Surrogate-model predictions

estimated HSE06 gives Ta interstitial migration in lanthana (La₂O₃) (P-3m1) (hexagonal, +5 charge state) a migration barrier of 1.88 eV.
estimated r2SCAN predicts that diffusion of Zn-site Fe via Zn vacancies in zinc oxide (ZnO) (neutral) has a migration barrier of 1.35 eV.
surrogate r2SCAN gives As interstitial migration in IGZO (InGaZnO₄) (P2/m) (ordered crystalline, +5 charge state) a migration barrier of 1.93 eV.
surrogate r2SCAN gives diffusion of C-site Pt via C vacancies in tantalum carbide (TaC) (Fm-3m) (rock-salt) a migration barrier of 5.66 eV.